Estimated by a model fitted to DFT

ZrHfO₄ [Pc, #7], v_O-S_O pair, ordered mixed crystal by ML-predicted HSE06 hybrid DFT (remark: shallow levels aren't counted) => transition level (+4/+2) above Ev 1.8 eV
wurtzite GaN [P6₃mc, #186], Li_Ga-Ag_Ga pair by surrogate HSE06 hybrid DFT (remark: shallow levels aren't counted) => double acceptor level (−1/−2) above Ev 1.45 eV